Surrogate-model predictions

Compound	Symmetry	System	Theory	Result
α-BeO	-	complex of a Ga substitutional on Be and Ni at an interstitial site	surrogate hybrid DFT (HSE06)	complex binding energy (neutral defects, positive means attraction) 1.29 eV
ZrSiO4	I41/amd	Li on Zr's site next to interstitial Mn	ML-hybrid DFT (HSE06)	complex binding energy (Li_{Zr}[3-] + Mnᵢ[+] ⇌ (Li_{Zr}–Mnᵢ)[2-], positive means attraction) 2.34 eV
monoclinic ZrO₂	-	complex of a Ca substitutional on Zr and a W substitutional on Zr	surrogate hybrid DFT (HSE06)	complex binding energy (Fermi level at the host's own trapped hole's level, positive means attraction) 0.37 eV
HfO₂ (hafnium oxide)	Pca2₁, orthorhombic	complex of a Si substitutional on Hf and a W substitutional on Hf	estimated hybrid DFT (HSE06)	complex binding energy (Si_{Hf}[-] + W_{Hf}[-] ⇌ (Si_{Hf}–W_{Hf})[2-], positive means attraction) 0.17 eV